Estimated by a model fitted to DFT

anatase titanium(IV) oxide, (Ba_{Ti}–Cl_{O}) defect complex by ML-estimated HSE06 → Eb for Ba_{Ti}′′ + Cl_{O}^• → (Ba_{Ti}–Cl_{O})′ (isolated defects minus complex) 0.46 eV
4H-carborundum, (Cl_{Si}–Ga_{Si}) defect complex by surrogate HSE06 → Eb for Cl_{Si}^••• + Ga_{Si}′ → (Cl_{Si}–Ga_{Si})^•• (isolated defects minus complex) 1.39 eV
wurtzite aluminium nitride, (Cd_{Al}–Li_{i}) defect complex by ML-HSE06 → Eb for n-type limit, EF = Ec (isolated defects minus complex) 0.66 eV
monoclinic hafnium dioxide (P21/c, no. 14), (C_{O}–Na_{i}) defect complex by ML-HSE06 → Eb for neutral pair from neutral constituents (isolated defects minus complex) 3.25 eV
zircon-type ZrSiO4, (Sr_{Zr}–Mn_{i}) defect complex by ML-estimated HSE06 → Eb for Sr_{Zr}′′ + Mn_{i}^••• → (Sr_{Zr}–Mn_{i})^• (isolated defects minus complex) 2.92 eV
zinc-blende gallium(III) antimonide, (I_{Sb}–Cl_{i}) defect complex by surrogate HSE06 → Eb for I_{Sb}^•• + Cl_{i}′ → (I_{Sb}–Cl_{i})^• (isolated defects minus complex) 0.79 eV
2H-tungsten(IV) selenide, (P_{Se}–Si_{W}) defect complex by ML-HSE06 → Eb for P_{Se}′ + Si_{W}^× → (P_{Se}–Si_{W})′ (isolated defects minus complex) 0.12 eV
HfSiO4 (I41/amd), C on O's site next to interstitial Co by ML-estimated HSE06 → Eb for C_{O}^× + Co_{i}^•• → (C_{O}–Co_{i})^•• (isolated defects minus complex) 1.84 eV